# Surrogate-model predictions for known or invented materials (not calculations)

| Formula | Space group | System | Method | Four phonon percent of heat carrying phonons scattering |
|---|---|---|---|---|
| MnMoSeS3 | P3m1, no. 156 | at 300 K | ML-r2SCAN+rVV10 | 3.94 |